These calculated values have been blurred a little, so none is exact

Crystal & Space group & System & Theory & Binding energy (positive if they attract) (Zr_Hf(0) + Cu_i(+1) → Zr_Hf–Cu_i(+1)) [eV] \\
\hline
monoclinic HfO2 & P21/c & substitutional Zr on the Hf site as a nearest neighbour of Cu at an interstitial site & approximate HSE06 & 0.48 \\